# Machine-learning estimates

Within ML-DFT-r2SCAN, Ba2IrCuAl4 (space group Amm2) is found to have a speed of longitudinal sound waves of 4.23 km s⁻¹. Nd2FeIr4Si3 (space group P-4m2) was studied in ML-DFT-r2SCAN, where its speed of longitudinal sound waves equals 4.89 km s⁻¹. Within ML-DFT-r2SCAN, TiIrCu (space group No. 38) is found to have a speed of longitudinal sound waves of 5.06 km s⁻¹. KCoO₂ (space group No. 194) was studied in ML-r2SCAN+U, where its speed of longitudinal sound waves equals 7.34 km s⁻¹. Within ML-DFT-r2SCAN, Y₂Mn₄AlGe₃ (space group No. 115) is found to have a speed of longitudinal sound waves of 5.14 km s⁻¹. Within ML-DFT-r2SCAN, La₂ScRh₄Sb₃ (space group No. 115) is found to have a speed of longitudinal sound waves of 4.31 km s⁻¹. Within ML-r2SCAN+U, Ca₂TaAsMn₆ (space group No. 2) is found to have a speed of longitudinal sound waves of 4.35 km s⁻¹. Within ML-DFT-r2SCAN, HfNb₃O₆ (space group No. 193) is found to have a speed of longitudinal sound waves of 6.62 km s⁻¹. Within ML-DFT-r2SCAN, Ca3Co7B2 (space group R-3m) is found to have a speed of longitudinal sound waves of 5.54 km s⁻¹. Within ML-DFT-r2SCAN, Sc2NSe (space group R-3m) is found to have a speed of longitudinal sound waves of 7.19 km s⁻¹. RhPdGe (space group No. 62) was studied in ML-DFT-r2SCAN, where its speed of longitudinal sound waves equals 4.83 km s⁻¹. Within ML-DFT-r2SCAN, Y3Mg2Pd3Ga (space group Amm2) is found to have a speed of longitudinal sound waves of 4.33 km s⁻¹. Zr₃Ga₂AgPt₃ (space group No. 1) was studied in ML-DFT-r2SCAN, where its speed of longitudinal sound waves equals 4.67 km s⁻¹. Ba2Ge7O18 (space group P-1) was studied in ML-DFT-r2SCAN, where its speed of longitudinal sound waves equals 5.87 km s⁻¹. YCr(BO₃)₂ (space group No. 11) was studied in ML-r2SCAN+U, where its speed of longitudinal sound waves equals 8.13 km s⁻¹. Within ML-DFT-r2SCAN, Fe3IrCu2Al3 (space group P-62m) is found to have a speed of longitudinal sound waves of 5.47 km s⁻¹. Ca₈PdGa₂ (space group No. 12) was studied in ML-DFT-r2SCAN, where its speed of longitudinal sound waves equals 4.17 km s⁻¹. Within ML-DFT-r2SCAN, NiIrSn₂ (space group No. 31) is found to have a speed of longitudinal sound waves of 4.35 km s⁻¹. Within ML-r2SCAN+rVV10, Mg5Ga4SbTe2P5 (space group P-43m) is found to have a speed of longitudinal sound waves of 5.21 km s⁻¹. Within ML-DFT-r2SCAN, CaCo₅Zn₇ (space group No. 44) is found to have a speed of longitudinal sound waves of 4.91 km s⁻¹. Mg₄AuIn₃ (space group No. 123) was studied in ML-DFT-r2SCAN, where its speed of longitudinal sound waves equals 3.41 km s⁻¹. HfZrNiW (space group No. 25) was studied in ML-DFT-r2SCAN, where its speed of longitudinal sound waves equals 4.37 km s⁻¹. Within ML-r2SCAN+rVV10, thorium disulphide (ThS₂) (space group No. 129) is found to have a speed of longitudinal sound waves of 4.65 km s⁻¹. AgTiInS4 (space group Imma) was studied in ML-DFT-r2SCAN, where its speed of longitudinal sound waves equals 4.90 km s⁻¹.